Estimates from a network trained on simulations (not first-principles results)

When Ag15Te7Au7Se4 (space group P1) is calculated with ML-DFT (r2SCAN), the shear modulus is 10 GPa.
When Ti3RuNa (space group P4/mmm) is calculated with ML-DFT (r2SCAN), the shear modulus is 35 GPa.
When FeSn2SbO8 (space group P2) is calculated with ML-r2SCAN+U, the shear modulus is 97 GPa.
We ran ML-DFT (r2SCAN) on LiCu2Bi8As (space group P3m1) and found that its shear modulus is 12 GPa.
We ran ML-r2SCAN+rVV10 on InCo7Sn24 (space group R32) and found that its shear modulus is 36 GPa.
We ran ML-r2SCAN+rVV10 on Mg4Al4CoNi (space group I4mm) and found that its shear modulus is 45 GPa.
We ran ML-r2SCAN+rVV10 on NaMnSe4 (space group P21/c) and found that its shear modulus is 15 GPa.
We ran ML-DFT (r2SCAN) on CrPd3 (space group I4/mmm) and found that its shear modulus is 62 GPa.
We ran ML-DFT (r2SCAN) on Pd2Zn (space group P2/m) and found that its shear modulus is 53 GPa.
We ran ML-DFT (r2SCAN) on Ni3PtTa4 (space group P4/mmm) and found that its shear modulus is 80 GPa.
When Cs2HgMnBr6 (space group I4/mmm) is calculated with ML-r2SCAN+rVV10, the shear modulus is 12 GPa.
When NiCrTiS4 (space group Imma) is calculated with ML-r2SCAN+rVV10, the shear modulus is 42 GPa.
We ran ML-r2SCAN+rVV10 on C6H18Cl2Cr2O2 (space group P-1) and found that its shear modulus is 6 GPa.
When LuYCo2C2 (space group Pmmm) is calculated with ML-DFT (r2SCAN), the shear modulus is 67 GPa.
When La3NiAg (space group C2/m) is calculated with ML-DFT (r2SCAN), the shear modulus is 12 GPa.
When Ta3AuGa2C (space group Fd-3m) is calculated with ML-DFT (r2SCAN), the shear modulus is 117 GPa.
When InGe54Bi18 (space group P-3m1) is calculated with ML-DFT (r2SCAN), the shear modulus is 28 GPa.
When Cr2AlRh2 (space group Cmmm) is calculated with ML-DFT (r2SCAN), the shear modulus is 92 GPa.
We ran ML-r2SCAN+rVV10 on TmWN3 (space group R3c) and found that its shear modulus is 72 GPa.
We ran ML-DFT (r2SCAN) on CaNa2GeS4 (space group I-42m) and found that its shear modulus is 13 GPa.
We ran ML-DFT (r2SCAN) on Zr3TaV2S (space group Fd-3m) and found that its shear modulus is 57 GPa.
We ran ML-DFT (r2SCAN) on HfCd2In2Co7O16 (space group P1) and found that its shear modulus is 52 GPa.
When Zr7VFeNi7As8 (space group Pm) is calculated with ML-DFT (r2SCAN), the shear modulus is 79 GPa.
When Ga6In (space group R-3m) is calculated with ML-DFT (r2SCAN), the shear modulus is 15 GPa.